ML-r2SCAN+rVV10 and r2SCAN predicts that MgCdS₂ (space group Pm) has a largest thickness coupling k2 of 2.8 %.
ML-r2SCAN predicts that RbPr(SO₄)₂ (space group P1̄) (T = 300 K) has a lattice thermal conductivity (c) of 1.0 W/(m K).
ML-r2SCAN+rVV10 gives Tl₂O₂Br₅ (space group Cmmm) a predicted band gap with spin-orbit coupling of 0.0 eV.
ML-r2SCAN gives Fe₂Co₅Ni₅ (space group Pmm2) a longitudinal sound speed of 6.0 km/s.
ML-r2SCAN+rVV10 and r2SCAN predicts that MgCaTe₂ (space group Amm2) has a largest thickness coupling k2 of 1.6 %.
ML-r2SCAN predicts that Zn₂Al₆Sn (space group C2/m) has a plasmonic quality −ε1/ε2 at 633 nm of 1.6.
ML-r2SCAN+rVV10 predicts that Ag₂In₂Te₃Se (space group C2) (T = 300 K) has an isochoric heat capacity of 1.3 MJ/(m³ K).
ML-r2SCAN+rVV10 shifted to the HSE06 gap predicts that Rb₃La₃USe₈ (space group R3̄m) has a refractive index at 589 nm (along c) of 2.1.
ML-r2SCAN+rVV10 shifted to the HSE06 gap gives C₁₈H₁₄FKO₂ (space group P1̄) a birefringence at 589 nm of 0.4.
ML-r2SCAN predicts that Hf₃TiC (space group C2/m) has a states at the Fermi level of 0.8 per eV per atom.
ML-r2SCAN predicts that Co₂NbSn (space group I4/mmm) has a density of 9 g/cm³.
ML-r2SCAN predicts that Al₅ZnGa₃TeAs₈ (space group Cmc2₁) has a bulk over shear modulus of 1.7.
ML-r2SCAN gives Pa₂IrIn₃ (space group P6₃/mmc) an interband ε2 (5 eV) of 11.
ML-r2SCAN predicts that Zr₃PbC₂ (space group P6₃/mmc) has a wavelength (dip in reflectance) of 464 nm.
ML-r2SCAN gives Y₂Rh₅GaP₂ (space group P4/mbm) a mean interband ε2 from 800 to 2500 nm of 28.
ML-r2SCAN+rVV10 gives Ba₂MgP₂ (space group Ibam) a hole density of states mass of 0.9 m_e.
ML-r2SCAN predicts that NiIn₂Ga (space group R3m) has a reflectance (450 nm) of 66 %.
ML-r2SCAN gives NbGa₅Co₂PdRh (space group C2/m) a states at Fermi level with spin-orbit coupling of 0.36 per eV per atom.
ML-r2SCAN gives Zn₃InAlSe₆ (space group R3) (T = 300 K) a lattice thermal diffusivity of 3.0 mm²/s.
ML-r2SCAN gives Sc₃PtGa₅ (space group P6̄2m) a Debye temperature of 410 K.
ML-r2SCAN predicts that InZn₃ (space group Cmcm) has an elastic constant (C11) of 103 GPa.
ML-r2SCAN+rVV10 shifted to the HSE06 gap predicts that HgCdTe₂ (space group Pmc2₁) has an efficiency of an ideal solar cell 0.5 μm thick by direct absorption of 25 %.
ML-r2SCAN predicts that Rb3BaGa2I7O24 (space group I4mm) has an elastic constant (C66) of 25 GPa.
ML-r2SCAN predicts that LaCo₃As (space group I4mm) has a resistivity times mean free path along worst axis of 45 ×10⁻¹⁶ Ω m².
ML-r2SCAN predicts that TiAlZn2Re2Ni (space group I-4) has a Young's modulus of 197 GPa.
ML-r2SCAN gives Co₄PS₇ (space group R3) a lead of parallel spins over the best other order of 26 meV per magnetic atom.
ML-r2SCAN with spin–orbit coupling predicts that Sr₄Ca₂Ta₄Sb₂O₂₁ (space group Pmmm) has a valence spin splitting of 0.0 meV.
ML-r2SCAN gives Pd₁₄AgBi (space group P4/mmm) a mean sound speed of 2.1 km/s.
ML-r2SCAN+U predicts that NaInUO6 (space group P-31c) has a volume of 14 Å³ per atom.
ML-r2SCAN gives MgPt2V2 (space group I4/mmm) an absorption of a small sphere in water (700 to 1350 nm) of 4.1 μm²/μm³.
ML-r2SCAN+rVV10 shifted to the HSE06 gap predicts that C₇H₆N₄ (space group C2/m) has a Abbe number of 21.
ML-r2SCAN+rVV10 gives TmLiTe2 (space group P-421m) a vibrational free energy (50 K) of 23 meV/atom.